Approximate values: calculated results with some random noise added.

In approximate r2SCAN, the transition level (+2/0) above E_v associated with S on P's site next to a vacancy of P in zinc-blende InP (F-43m) (remark: the host may rearrange around S_P–v_P(0)) is 0.6 eV.
The approximate PBE0 data give the acceptor level (0/-1) above E_v for the H–vacancy complex (H(i)–v(Be)) in bromellite (beryllium monoxide) as 2.55 eV.
The short answer is that the approximate HSE06 triple donor level (+3/+2) above E_v for N on O's site next to Zn on Sn's site in rutile SnO2 (P42/mnm) is 1.78 eV.
Checked the approximate r2SCAN donor level (+1/0) above E_v for F substituting for C (FC) in 4H-carborundum and got 2.4 eV.
Note on the Zr–Mg complex (ZrHf–MgHf) in ferroelectric orthorhombic hafnium(IV) oxide: transition level (0/-2) above E_v with approximate HSE06 is 1.5 eV.
The approximate HSE06 functional places the transition level (+2/0) above E_v for Mg on Cu's site next to Mg on Cu's site in Cu2O (Pn-3m) (remark: the host may rearrange around Mg_Cu–Mg_Cu(0)) at about 0.62 eV.
Approximate r2SCAN | O on P's site next to a vacancy of In in zinc-blende InP (F-43m) (remark: O_P–v_In(+4) can rearrange into a lower defect; the host may rearrange around O_P–v_In(+4); O_P–v_In(+2) can rearrange into a lower defect; O_P–v_In can rearrange into a lower defect; the host may rearrange around O_P–v_In(+2); at or just beyond a band edge in HSE06) | transition level (+4/+2) above E_v | -0.13 eV
What does approximate HSE06 give for the donor level (+1/0) above E_v of the Se–Pt complex (SeSi–PtSi) in Si (elemental silicon)? 1.62 eV.
Note on the Y–Ta complex (YHf–TaHf) in ferroelectric orthorhombic hafnium(IV) oxide (remark: some electrons of Ta_Hf–Y_Hf(-4) may be the host's own; some electrons of Ta_Hf–Y_Hf(-5) may be the host's own; Ta_Hf–Y_Hf(-5) may not be converged): transition level (-4/-5) above E_v with approximate PBE0 is 5.92 eV.
At the approximate HSE06 level, the double acceptor level (-1/-2) above E_v for C on O's site next to Li on Ga's site in β-Ga2O3 (C2/m) (remark: C_O–Li_Ga(-1) has rearranged away from the named sites; C_O–Li_Ga(-2) has rearranged away from the named sites) is 3.6 eV.
[approximate HSE06] The transition level (-2/-4) above E_v for Si on Y's site next to a vacancy of Y in cubic Y2O3 (Ia-3) (remark: the host may rearrange around Si_Y–v_Y(-4); Si_Y–v_Y(-4) may not be converged) is 5.16 eV.
Estimated donor level (+1/0) above E_v for C on Ga's site next to C on Ga's site in wurtzite GaN (P63mc) (approximate r2SCAN): about 2.0 eV.
The approximate HSE06 transition level (+2/0) above E_v for C on Ga's site next to F on N's site in wurtzite GaN (P63mc) is about 3.2 eV.
Within approximate r2SCAN, the transition level (0/-2) above E_v for the N–Al complex (NO–AlZr) in monoclinic zirconium(IV) oxide (No. 14) (remark: the host may rearrange around Al_Zr–N_O(0)) comes to 1.44 eV.
Using approximate PBE0, we find that the double acceptor level (-1/-2) above E_v for Ga on Hf's site next to W on Hf's site in HfZrO4 (Pc, an ordered alloy) (remark: a level of Ga_Hf–W_Hf may be missing) is about 5.39 eV.
What does approximate PBE0 give for the transition level (+2/0) above E_v of the O–O complex (O(i)–O(i)) in HfZrO4 (hafnium zirconate) (No. 7, modeled as an ordered alloy)? 1.3 eV.
We report the approximate HSE06 acceptor level (0/-1) above E_v for Sc on Al's site in wurtzite AlN (P63mc) (remark: at or just beyond a band edge in HSE06) as 5.87 eV.
Approximate r2SCAN predicts the acceptor level (0/-1) above E_v for an oxygen divacancy (VO–VO) in Si2N2O (disilicon dinitride oxide) (No. 36) to be 4.65 eV.
